In place of calculations or measurements, all entries below give a machine-learned model's estimate of what the named method would yield. Some random noise has been added.

What does ML-predicted hybrid DFT (HSE06) give for the binding energy (positive if they attract) (between neutral defects) of the Liᵢ–Liᵢ center in zincblende SiGe (chemically ordered alloy)? 0.62 eV.
Estimated interfacial work of separation for tin(100) in contact with B-terminated zirconium diboride (0001) across an interface containing F at a dose of 6.2e14 cm^-2 (remark: not checked against measurements) (ML-predicted DFT (r2SCAN)): about 1.2 J/m2.
If ML-predicted DFT (r2SCAN) is used for the copper(111)/yttrium fluoride (010) interface with Si at an areal density of 5.4 nm^-2 (remark: not checked against measurements), the resulting relaxed separation energy per unit area is about 0.1 J/m2.
With ML-predicted DFT (r2SCAN), the dopant segregation energy (best interface site relative to the semiconductor interior, negative if the interface is preferred) for the Al_Ge substitutional defect located at the germanium(100)/calcium monosilicide boundary (remark: an idealized interface) is about -0.3 eV.
In the ML-predicted hybrid DFT (HSE06) description of a vacancy whose nearest neighbours include three As and one Si in α-germanium, the total binding energy (fully separated minus clustered, neutral charge states throughout) is 4.3 eV.
